| compound | theory | remark | hole barrier from the first layer into the second [eV] |
|---|---|---|---|
| Zn0.375Cd0.625Se/In0.625Al0.375As0.5Sb0.5 on GaSb(001) | ML-HSE06 with spin–orbit coupling | this method failed a lab check | -0.98 |
| Al₀.₄₃₇₅Ga₀.₅₆₂₅As₀.₄₃₇₅P₀.₅₆₂₅/Al₀.₇₅Ga₀.₂₅As₀.₈₁₂₅P₀.₁₈₇₅ heterojunction, pseudomorphic on InP(001) | ML-HSE06 with spin–orbit coupling | this method failed a lab check | 0.10 |